Estimated by a model fitted to DFT

Q: What does estimated HSE06 hybrid DFT give for a pair made of an interstitial Li atom and an interstitial Li atom in m-HfO2 (remark: shallow levels aren't counted)?
A: The charge-state transition level (2+/0) referenced to the VBM is 4.99 eV.

Q: What does estimated HSE06 hybrid DFT give for a pair made of an interstitial Fe atom and an interstitial H atom in 4H-SiC (remark: shallow levels aren't counted)?
A: The charge-state transition level (2+/+) referenced to the VBM is 0.84 eV.